compound  space group  case  method  remark  result
CrSrRbF6  Imma, No. 74  -  ML-r2SCAN+U  -  average electron effective mass 2.27 m_0
InAs/In0.125Al0.875As0.125Sb0.875 on InP(001)  -  -  ML-HSE06 with spin–orbit coupling  this method failed a lab check  VBO (first layer relative to the second layer) -0.32 eV
CrLiSeS  P312, No. 149  -  ML-r2SCAN meta-GGA  -  bulk modulus B0 62 GPa
Pd3NiSiAs3  R3, No. 146  -  ML-r2SCAN meta-GGA  -  elastic shear modulus 35.1 GPa
amorphous Zr56Ti32Y12 oxide  -  -  ML-r2SCAN+rVV10  a learned potential made the glass  density 5.03 g cm⁻³
L21 Co2MnAs(110)  -  -  ML-GGA-PBEsol  -  work function φ 4.64 eV
FeLi2RbO3  Pnma, No. 62  -  ML-r2SCAN meta-GGA  -  average electron effective mass 21.8 m_0
VCoSi on InAs(110)  -  -  ML-r2SCAN with HSE06 band edges  this method failed a lab check  Ec − EF at the interface -0.51 eV
Nb8Ti7HfC16(10-3)  P-1, No. 2  -  ML-r2SCAN meta-GGA  -  surface energy 1.60 J m-2
YLaNa2Te4(100)  P2/m, No. 10  from the bulk band edges  ML-HSE06 hybrid DFT  -  ionization energy 5.19 eV
amorphous 60B2O3-21Ta2O5-19Al2O3 (mol%)  -  -  ML-r2SCAN with HSE06's shift  a learned potential made the glass; this method failed a lab check  estimated Tauc bandgap Eg 5.22 eV
Cd0.5625Zn0.4375Se–ZnTe0.5Se0.5 heterointerface (substrate: Zn0.3125Cd0.6875Se(001))  -  -  ML-HSE06 with spin–orbit coupling  this method failed a lab check  CBO (second layer relative to the first layer) 0.74 eV
W3Rh deposited on a-ZrO2  -  -  ML-r2SCAN meta-GGA  a learned potential made the glass  unrelaxed work of separation 2.94 J m-2
amorphous Si96Zr4 oxide  -  -  ML-r2SCAN meta-GGA  a learned potential made the glass  static dielectric constant 3.99
MnCaBaTe3  Cmcm, No. 63  -  ML-r2SCAN+rVV10 and PBEsol+U  -  static dielectric constant 12.7
NiBi2 deposited on GaN (10-10)  -  -  ML-r2SCAN with HSE06 band edges  this method failed a lab check  Ec − EF at the interface 1.17 eV